Cr2Hf2MgO23 has an ML-estimated volume per atom of 16.9 Å^3 at room temperature.

Sc3CoN4 has an ML-estimated volume per atom of 11.4 Å^3 at room temperature.

LaPd0.7Co0.3Si has an ML-estimated volume per atom of 21 Å^3 at room temperature.

SrB5O7F3 has an ML-estimated volume per atom of 10.7 Å^3 at room temperature.